These calculated values have been blurred a little, so none is exact.

At the approximate r2SCAN+rVV10 level, the work of separation (WoS) for P4/mcc TaTe4(100) on F-43m GaAs(110) (remark: this method failed a lab check: work of separation) is 0.5 J m-2.
Within the approximate r2SCAN+rVV10 approximation, the work of separation (WoS) for the cubic Li2Te (111)/cubic K2Se (111) interface takes the value about 0.2 J m-2.
In this work, the interfacial cleavage energy for the Co (0001)/Y2SiO5 (001) interface (remark: this method failed a lab check: a work of adhesion's change between two substrates) at the approximate r2SCAN+rVV10 level is about 1.17 J m-2.
With the approximate r2SCAN+rVV10 functional, the work of separation (WoS) for Pbcm TlF(100) on Fdd2 TiP2S6(100) works out to about 0.09 J m-2.
Within the approximate r2SCAN+rVV10 approximation, the interfacial cleavage energy for the Pb (111)/TiAl-terminated Ti3AlN (001) interface takes the value 1.65 J m-2.
Going by approximate r2SCAN+rVV10, the work of separation (WoS) for Pm-3m KNiF3(100) on I4mm BaSrTi2O6(110) [perovskite (100)] should be 2.6 J m-2.
For the zinc-blende BN (110)/monoclinic Cu2GeS3 (010) interface, the work of separation (WoS) expected from approximate r2SCAN+rVV10 is about 0.95 J m-2.
The work of separation (WoS) that approximate r2SCAN+rVV10 assigns to the α-Ga (100)/rhombohedral Sb (0001) interface is 0.34 J m-2.
